# Approximate values from a learned model for materials that may not exist

When monoclinic ZrO2 (110) covered by Cs2Se3 (110) is calculated with ML-r2SCAN+rVV10 (remark: this method failed a lab check), the work of separation is 0.50 J/m².

We ran ML-r2SCAN+rVV10 on TiS2 (0001) covered by Nb5Te4 (100) (remark: this method failed a lab check) and found that its work of separation is 0.37 J/m².

We ran ML-r2SCAN+rVV10 on CsAu (110) covered by TiRu (110) (remark: this method failed a lab check) and found that its work of separation is 1.57 J/m².

We ran ML-r2SCAN+rVV10 on Ta2AlC (0001) covered by Os (0001) (remark: this method failed a lab check) and found that its work of separation is 6.61 J/m².

We ran ML-r2SCAN+rVV10 on LuPd (110) covered by hexagonal Si3N4 (11-20) (remark: this method failed a lab check) and found that its work of separation is 3.05 J/m².

We ran ML-r2SCAN+rVV10 on Hf (10-10) covered by Li3Sb (110) (remark: this method failed a lab check) and found that its work of separation is 1.94 J/m².

We ran ML-r2SCAN+rVV10 on P-6m2 WC(10-10) on I41/a SrWO4(001) (remark: this method failed a lab check) and found that its work of separation is 0.57 J/m².

We ran ML-r2SCAN+rVV10 on PdHg (111) covered by AlGa3N4 (010) [wurtzite (11-20)] (remark: this method failed a lab check) and found that its work of separation is 1.48 J/m².